However they are worded, all statements below give machine-learned estimates of the named method's results, not calculations or measurements. Some random noise has been added.

Here the interfacial segregation energy (energy at the preferred interface site, taking the semiconductor interior as zero) for Lu3Si5 (AlB2 type with ordered vacancies) on Si(111) with a single Ru interstitial at the interface (remark: an idealized interface) is given by ML-estimated r2SCAN as -2.05 eV.
The ML-estimated r2SCAN dopant segregation energy (positive if the dopant prefers the semiconductor interior to every interface site) for C at a site normally held by Ge at the Sc/Ge(110) interface (remark: an idealized interface) is about -2.0 eV.
The value we adopt for the ML-estimated r2SCAN interface segregation energy (referenced to the dopant inside the semiconductor, negative if the best interface site attracts it) of a single Te atom replacing Si at the interface of W on Si(111) (remark: an idealized interface) is -1.8 eV.
ML-estimated r2SCAN segregation energy per atom (most stable interface position minus a position inside the semiconductor) for C on a host lattice site at the plane of contact between Gd3Si5 (AlB2 type with ordered vacancies) and Ge(001) (remark: an idealized interface): -2.3 eV.
In ML-estimated r2SCAN, the segregation energy (final minus initial energy as the dopant leaves the semiconductor interior for the best interface site) associated with the Au interstitial at the plane of contact between ScPt3 and Si(111) (remark: an idealized interface) is -1.9 eV.
In the ML-estimated r2SCAN description of the N-on-Si substitution at the interface of Pd (fcc) on Si(001) (remark: an idealized interface), the segregation energy per atom (most stable interface position minus a position inside the semiconductor) is -2.6 eV.
The ML-estimated r2SCAN number for the dopant segregation energy of S at a site normally held by Si at the boundary between Si(111) and a film of CrGe (remark: an idealized interface) is -2.60 eV.
For reference, the ML-estimated r2SCAN segregation energy (best interface site versus semiconductor bulk, negative values favour pile-up) for an interface between Li and Si(001) containing one Se atom in place of a host Si atom (remark: an idealized interface) is about -4.61 eV.
The entry for an extra Cu atom between lattice sites where amorphous Ga2O3 meets Ge(001) (remark: an idealized interface; a learned potential made the glass) records the ML-estimated r2SCAN bulk-to-interface transfer energy (dopant energy at the best interface site minus that in the semiconductor) as -1.4 eV.
Evaluating the interfacial dopant segregation energy for an interstitial N atom at the interface that Si(001) forms with Lu5Si3 (remark: an idealized interface) with ML-estimated r2SCAN gives -2.21 eV.
